These calculated values have been blurred a little, so none is exact

According to approximate hybrid DFT (HSE06), F on O's site next to Nb on Ti's site in rutile TiO2 (P42/mnm) (remark: sensitive to the host's soft mode) has a transition level above valence band (+2/+1) of 3.01 eV.
According to approximate hybrid DFT (HSE06), the V_Ga–S_N center in GaN (gallium mononitride) (remark: S_N–v_Ga can rearrange into a lower defect) has a binding energy (positive if they attract) (S_N(+1) + v_Ga(-1) → S_N–v_Ga(0)) of 2.43 eV.
At the approximate hybrid DFT (HSE06) level, the Ti_Si–C_N center in beta-trisilicon tetranitride shows a transition level below conduction band (0/-1) of 4.37 eV.
According to approximate hybrid DFT (HSE06), C on O's site next to F on O's site in bixbyite In2O3 (Ia-3) (remark: C_O–F_O(+7) may not be converged; C_O(+6) may not be converged) has a binding energy (positive if they attract) (C_O(+6) + F_O(+1) → C_O–F_O(+7)) of -1.78 eV.
According to approximate hybrid DFT (HSE06), the Oᵢ–N_Ge center in Ge (germanium) has a binding energy (positive if they attract) (N_Ge(-1) + O_i(0) → N_Ge–O_i(-1)) of 0.71 eV.
At the approximate hybrid DFT (HSE06) level, the Re_Mo–O_S center in 2H-moly disulfide (remark: the donor level of Re_Mo is probably too deep) shows a binding energy (positive if they attract) (O_S(0) + Re_Mo(0) → O_S–Re_Mo(0)) of -0.48 eV.
According to approximate hybrid DFT (HSE06), the S_O–Ge_Si center in α-quartz silicon(IV) oxide has a binding energy (positive if they attract) (between neutral defects) of 0.67 eV.
According to approximate hybrid DFT (HSE06), the Be_B–B_N center in h-boron nitride (P6₃/mmc) has a binding energy (positive if they attract) (Fermi level at mid-gap) of 0.25 eV.
According to approximate hybrid DFT (HSE06), the Zr_Ga–Ti_Ga center in beta-gallium sesquioxide has a binding energy (positive if they attract) (between neutral defects) of -0.11 eV.
At the approximate hybrid DFT (HSE06) level, the W_Hf–Al_Hf center in HfZrO₄ (hafnium zirconate) (Pc) (ordered alloy) shows a transition level above valence band (0/-1) of 4.21 eV.
According to approximate hybrid DFT (HSE06), the Li_Al–C_N center in AlN (aluminium nitride) (remark: C_N–Li_Al can rearrange into a lower defect) has a binding energy (positive if they attract) (between neutral defects) of 1.38 eV.
According to approximate hybrid DFT (HSE06), a V_O center in bixbyite scandium sesquioxide (remark: at or just beyond a band edge in HSE06) has a transition level above valence band (-1/-2) of 5.93 eV.
At the approximate DFT (r2SCAN) level, diffusion of the F_O-V_O complex in rutile tin(IV) oxide (charge state +3) (remark: The guest and the vacancy have formal charges of one sign, so they may repel, and be kept together only by the definition) shows a migration barrier (in all three dimensions) of 1.19 eV.
According to approximate hybrid DFT (HSE06), the Cuᵢ–C_O center in monoclinic hafnium(IV) oxide (remark: a level of C_O–Cu_i may be missing) has a transition level above valence band (0/-1) of 3.42 eV.
According to approximate hybrid DFT (HSE06), the Oᵢ–V_Si center in Si (elemental silicon) has a transition level above valence band (+1/0) of 0.27 eV.
According to approximate hybrid DFT (HSE06), the Na_Sr–Na_Sr center in tetragonal strontium titanium trioxide (I4/mcm) (remark: sensitive to the host's soft mode; the perfect host can distort, which the reference lacks) has a binding energy (positive if they attract) (Fermi level at the conduction band's bottom) of -0.38 eV.
According to approximate hybrid DFT (HSE06), the Oᵢ–Ge_La center in hexagonal lanthanum sesquioxide (P3̄m1) (remark: the host may rearrange around Ge_La–O_i(-3); some electrons of Ge_La–O_i(-5) may be the host's own; the host may rearrange around Ge_La–O_i(-5)) has a transition level below conduction band (-3/-5) of 1.14 eV.
At the approximate hybrid DFT (HSE06) level, the N_O–Al_Ge center in hexagonal germanium(IV) oxide (remark: Al_Ge–N_O(+2) has rearranged away from the named sites; the host may rearrange around Al_Ge–N_O(+2); the host may rearrange around N_O(+2)) shows a binding energy (positive if they attract) (Fermi level at the host's own trapped hole's level) of 1.86 eV.
According to approximate hybrid DFT (HSE06), N on O's site next to a vacancy of O in HfSiO4 (I41/amd) has a binding energy (positive if they attract) (N_O(+1) + v_O(+2) → N_O–v_O(+3)) of 0.44 eV.
At the approximate hybrid DFT (HSE06) level, the V_O–Si_Y center in cubic yttrium sesquioxide (remark: some electrons of Si_Y(-2) may be the host's own) shows a binding energy (positive if they attract) (Fermi level at the conduction band's bottom) of 1.62 eV.
According to approximate hybrid DFT (HSE06), vanadium (V, which isn't a vacancy) on Si's site next to a vacancy of C in 4H-SiC (P63mc) has a binding energy (positive if they attract) (vanadium_Si(0) + v_C(0) → vanadium_Si–v_C(0)) of 2.24 eV.
At the approximate hybrid DFT (HSE06) level, the Hᵢ–V_Ga center in GaP (gallium monophosphide) shows a transition level above valence band (0/-1) of 0.1 eV.
At the approximate hybrid DFT (HSE06) level, the Si_B–Si_B center in zinc blende boron monoarsenide shows a transition level above valence band (+2/+1) of 1.71 eV.
At the approximate DFT (r2SCAN) level, diffusion of the Re_Ru-V_Ru complex in Ru (elemental ruthenium) shows a migration barrier (in all three dimensions) of 2.18 eV.